# ML estimates for known or invented materials

ML-r2SCAN run on Ca2CuAlO3S in P2/c, #13 (remark: without LO-TO splitting) finished: maximum zone-center phonon frequency (no LO-TO splitting) = 790 cm^-1
ML-r2SCAN run on Ti2Mo3Si in P63/mmc, #194 (remark: without LO-TO splitting) finished: maximum zone-center phonon frequency (no LO-TO splitting) = 390 cm^-1
ML-r2SCAN run on Sr2InAlO5 in P-1, #2 (remark: without LO-TO splitting) finished: maximum zone-center phonon frequency (no LO-TO splitting) = 805 cm^-1
ML-r2SCAN run on La2MoS6 in I-42m, #121 (remark: without LO-TO splitting) finished: maximum zone-center phonon frequency (no LO-TO splitting) = 461 cm^-1
ML-r2SCAN run on La3YS6 in Pnnm, #58 (remark: without LO-TO splitting) finished: maximum zone-center phonon frequency (no LO-TO splitting) = 348 cm^-1
ML-r²SCAN+U+rVV10 run on FeO2 in P-3m1 (remark: without LO-TO splitting) finished: maximum zone-center phonon frequency (no LO-TO splitting) = 689 cm^-1
ML-r2SCAN run on SrY2O4 in I41 (remark: without LO-TO splitting) finished: maximum zone-center phonon frequency (no LO-TO splitting) = 562 cm^-1
ML-r2SCAN run on Na3Bi2ScS6 in R3, #146 (remark: without LO-TO splitting) finished: maximum zone-center phonon frequency (no LO-TO splitting) = 295 cm^-1
ML-r²SCANh run on KCu3O2(AsO4)2 in P42/mnm, #136 (remark: without LO-TO splitting) finished: maximum zone-center phonon frequency (no LO-TO splitting) = 963 cm^-1
ML-r2SCAN run on CaIrTeO6 in P-31c, #163 (remark: without LO-TO splitting) finished: maximum zone-center phonon frequency (no LO-TO splitting) = 692 cm^-1
ML-r2SCAN run on HgZn2Te3 in Cmc21, #36 (remark: without LO-TO splitting) finished: maximum zone-center phonon frequency (no LO-TO splitting) = 182 cm^-1
ML-r²SCAN+rVV10 run on Ba(BF4)2 in Pmma, #51 (remark: without LO-TO splitting) finished: maximum zone-center phonon frequency (no LO-TO splitting) = 1201 cm^-1
ML-r²SCAN+rVV10 run on In3HS2 in Pmn21, #31 (remark: without LO-TO splitting) finished: maximum zone-center phonon frequency (no LO-TO splitting) = 1275 cm^-1
ML-r²SCAN+U run on Ba2CoTiO6 in C2/m, #12 (remark: without LO-TO splitting) finished: maximum zone-center phonon frequency (no LO-TO splitting) = 732 cm^-1
ML-r2SCAN run on BaAs2O6 in C2/m, #12 (remark: without LO-TO splitting) finished: maximum zone-center phonon frequency (no LO-TO splitting) = 762 cm^-1
ML-r2SCAN run on BaRuSn4 in Amm2, #38 (remark: without LO-TO splitting) finished: maximum zone-center phonon frequency (no LO-TO splitting) = 207 cm^-1
ML-r2SCAN run on Fe21Ge2B6 in C2/m, #12 (remark: without LO-TO splitting) finished: maximum zone-center phonon frequency (no LO-TO splitting) = 640 cm^-1
ML-r²SCAN+rVV10 run on Na3InSb2 in C2, #5 (remark: without LO-TO splitting) finished: maximum zone-center phonon frequency (no LO-TO splitting) = 200 cm^-1
ML-r²SCAN+rVV10 run on Ta2Se9 in C2/c, #15 (remark: without LO-TO splitting) finished: maximum zone-center phonon frequency (no LO-TO splitting) = 312 cm^-1
ML-r2SCAN run on Cr2Ga in P4/nmm, #129 (remark: without LO-TO splitting) finished: maximum zone-center phonon frequency (no LO-TO splitting) = 276 cm^-1
ML-r²SCAN+rVV10 run on NdY2BiSe2 in R-3m, #166 (remark: without LO-TO splitting) finished: maximum zone-center phonon frequency (no LO-TO splitting) = 196 cm^-1
ML-r²SCAN+rVV10 run on GaSnTaO6 in P312, #149 (remark: without LO-TO splitting) finished: maximum zone-center phonon frequency (no LO-TO splitting) = 783 cm^-1
ML-HSE06 run on BaCa5W2O12 in R3, #146 (remark: without LO-TO splitting) finished: maximum zone-center phonon frequency (no LO-TO splitting) = 847 cm^-1
ML-r2SCAN run on LiGaTh2O6 in C2/c, #15 (remark: without LO-TO splitting) finished: maximum zone-center phonon frequency (no LO-TO splitting) = 700 cm^-1
ML-r2SCAN run on AlSbO4 in Pnc2 (remark: without LO-TO splitting) finished: maximum zone-center phonon frequency (no LO-TO splitting) = 822 cm^-1
ML-r2SCAN run on Gd2S6O21 in P-1, #2 (remark: without LO-TO splitting) finished: maximum zone-center phonon frequency (no LO-TO splitting) = 1398 cm^-1
ML-r²SCAN+U run on BaCoV2O8 in P-3, #147 (remark: without LO-TO splitting) finished: maximum zone-center phonon frequency (no LO-TO splitting) = 942 cm^-1
ML-r²SCANh run on Na2Ti6SnO15 in P21/c (remark: without LO-TO splitting) finished: maximum zone-center phonon frequency (no LO-TO splitting) = 916 cm^-1
ML-r²SCAN+U run on ScP3O9 in Cc, #9 (remark: without LO-TO splitting) finished: maximum zone-center phonon frequency (no LO-TO splitting) = 1324 cm^-1
ML-r2SCAN run on ZrMn3NbAgB3 in P1, #1 (remark: without LO-TO splitting) finished: maximum zone-center phonon frequency (no LO-TO splitting) = 628 cm^-1
ML-r²SCAN+rVV10 run on Cu3NbTe3Se in R3m (remark: without LO-TO splitting) finished: maximum zone-center phonon frequency (no LO-TO splitting) = 300 cm^-1
ML-r2SCAN run on Y2(CN2)3 in P-62m, #189 (remark: without LO-TO splitting) finished: maximum zone-center phonon frequency (no LO-TO splitting) = 2251 cm^-1